Values estimated by a neural network for real and hypothetical materials

With ML-r²SCAN with HSE06 band edges, we obtain for P_Al in Ba3AlP3 (Pnma) (remark: further charges may be stable) an acceptor ionization energy (0/-1) of 1.18 eV.
With ML-r²SCAN with HSE06 band edges, we obtain for Pb vacancy in PbTiO4 (I41/a) (remark: further charges may be stable) an acceptor ionization energy (0/-1) of 1.63 eV.
Calculations on Y_i in Rb3YCl6 (C2/c) with ML-DD-RSH-CAM (remark: further charges may be stable) yield an acceptor ionization energy (0/-1) of 7.86 eV.
Calculations on Si_P in CaIn2P2 (P63/mmc) with ML-r²SCAN with HSE06 band edges (remark: further charges may be stable) yield an acceptor ionization energy (0/-1) of 0.00 eV.
Calculations on C on N's site in Ba4MgSi2N6 (Fddd) with ML-DD-RSH-CAM (remark: further charges may be stable) yield an acceptor ionization energy (0/-1) of 1.53 eV.
Calculations on S_O in zinc aluminate (ZnAl2O4) (Fd-3m) with ML-hybrid DFT (HSE06) (remark: further charges may be stable) yield an acceptor ionization energy (0/-1) of 6.28 eV.
With ML-r²SCAN with HSE06 band edges, we obtain for Br_O in Ge(SeO3)2 (Pa-3) (remark: further charges may be stable) an acceptor ionization energy (0/-1) of 4.08 eV.
Calculations on Ca on In's site in Ca3In2As4 (C2/c) with ML-hybrid DFT (HSE06) (remark: further charges may be stable) yield an acceptor ionization energy (0/-1) of 0.00 eV.
Calculations on N_Te in Cu2HgSiTe2S2 (C2) with ML-DD-RSH-CAM (remark: further charges may be stable) yield an acceptor ionization energy (0/-1) of 0.16 eV.
With ML-r²SCAN with HSE06 band edges, we obtain for N_O in BaAl2O(BO3)2 (R32) (remark: further charges may be stable) an acceptor ionization energy (0/-1) of 3.19 eV.
Calculations on V_O in Ba2PtSnO6 (P21/c) with ML-DD-RSH-CAM (remark: further charges may be stable) yield an acceptor ionization energy (0/-1) of 2.88 eV.
With ML-DD-RSH-CAM, we obtain for V_P in BaSi7P10 (P1) (remark: further charges may be stable) an acceptor ionization energy (0/-1) of 1.13 eV.